Estimates for ideal, clean interfaces

With ML-predicted r²SCAN+rVV10, we obtain for TaN(10-10) (P-6m2)/body-centered cubic Mo(110) a work per unit area to separate the interface into two free surfaces of 3.59 J/m^2.

With ML-predicted r²SCAN+rVV10, we obtain for I4/mcm Mo5Si3(101) on P-62m Pd2Si(11-21) a work per unit area to separate the interface into two free surfaces of 3.78 J/m^2.

Calculations on rhombohedral Sb2Te3(0001)/hexagonal CdSe(10-10) with ML-predicted r²SCAN+rVV10 yield a work per unit area to separate the interface into two free surfaces of 0.34 J/m^2.

Calculations on the interface between Mg(0001) and orthorhombic perovskite-structured LaScO3(001) with ML-predicted r²SCAN+rVV10 (remark: this method failed a lab check: a work of adhesion's change between two substrates) yield a reversible work per unit area to separate the interface into two free surfaces of 1.05 J/m^2.

Calculations on P21212 Pd7Se4(110) on P63/mmc K3Bi(10-10) with ML-predicted r²SCAN+rVV10 (remark: this method failed a lab check: work of separation) yield a work per unit area to separate the interface into two free surfaces of 1.09 J/m^2.

Calculations on Cu3Au-type NbIr3(110)/B1 LiH(100) with ML-predicted r²SCAN+rVV10 (remark: this method failed a lab check: work of separation) yield a work per unit area to separate the interface into two free surfaces of 2.82 J/m^2.

Calculations on Fd-3m LuIr2(111) on P63mc GaN(10-10) with ML-predicted r²SCAN+rVV10 (remark: this method failed a lab check: work of separation) yield a work per unit area to separate the interface into two free surfaces of 2.78 J/m^2.

With ML-predicted r²SCAN+rVV10, we obtain for cubic LuPd(110)/hexagonal YCu5(10-10) a work per unit area to separate the interface into two free surfaces of 2.88 J/m^2.

Calculations on P-3m1 TiTe2(0001) on P4/mmm PdHg(110) with ML-predicted r²SCAN+rVV10 yield a work per unit area to separate the interface into two free surfaces of 0.84 J/m^2.

With ML-predicted r²SCAN+rVV10, we obtain for cubic TiC(100)/tetragonal Sr2ZnN2(001) (remark: this method failed a lab check: work of separation) a work per unit area to separate the interface into two free surfaces of 0.73 J/m^2.

With ML-predicted r²SCAN+rVV10, we obtain for L12 PaIr3(100)/hexagonal NbSi2(0001) a work per unit area to separate the interface into two free surfaces of 5.09 J/m^2.

With ML-predicted r²SCAN+rVV10, we obtain for hexagonal CrSb(10-10)/cubic GeTe(100) (remark: this method failed a lab check: work of separation) a work per unit area to separate the interface into two free surfaces of 0.81 J/m^2.

With ML-predicted r²SCAN+rVV10, we obtain for Pmc21 AlInN2(010) [wurtzite (10-10)] on P213 RuSi(100) a work per unit area to separate the interface into two free surfaces of 2.3 J/m^2.

Calculations on Fm-3m SnF3(111) on F-43m ZnTe(110) with ML-predicted r²SCAN+rVV10 yield a work per unit area to separate the interface into two free surfaces of 0.2 J/m^2.

Calculations on Cmcm ZrSi(001) on P42/mnm MoO2(101) with ML-predicted r²SCAN+rVV10 yield a work per unit area to separate the interface into two free surfaces of 3.01 J/m^2.

Calculations on Pm-3m TiRe(110) on P63/mmc Re(0001) with ML-predicted r²SCAN+rVV10 yield a work per unit area to separate the interface into two free surfaces of 5.89 J/m^2.

With ML-predicted r²SCAN+rVV10, we obtain for tetragonal Ta2B(001)/cubic Co2MnGa(110) a work per unit area to separate the interface into two free surfaces of 4.78 J/m^2.

With ML-predicted r²SCAN+rVV10, we obtain for tetragonal BaTiO3(100)/trigonal SrZn2P2(0001) a work per unit area to separate the interface into two free surfaces of 0.93 J/m^2.

With ML-predicted r²SCAN+rVV10, we obtain for Pm-3m HfRu(110) on I-42m Cu2HgGeS4(001) (remark: this method failed a lab check: work of separation) a work per unit area to separate the interface into two free surfaces of 2.59 J/m^2.

With ML-predicted r²SCAN+rVV10, we obtain for tetragonal Mo2B(001)/WC-type ZrTe(10-10) a work per unit area to separate the interface into two free surfaces of 2.35 J/m^2.

With ML-predicted r²SCAN+rVV10, we obtain for tetragonal TaMoN(001)/fluorite-type PtIn2(110) a work per unit area to separate the interface into two free surfaces of 1.42 J/m^2.

With ML-predicted r²SCAN+rVV10, we obtain for P-3m1 MgO2H2(0001) on R-3m AgScO2(0001) a work per unit area to separate the interface into two free surfaces of 0.76 J/m^2.

Calculations on rhombohedral Zr3O(0001)/hexagonal Re(0001) with ML-predicted r²SCAN+rVV10 yield a work per unit area to separate the interface into two free surfaces of 5.02 J/m^2.

With ML-predicted r²SCAN+rVV10, we obtain for orthorhombic ZrGe2(010)/cubic Ge(100) (remark: this method failed a lab check: work of separation) a work per unit area to separate the interface into two free surfaces of 1.87 J/m^2.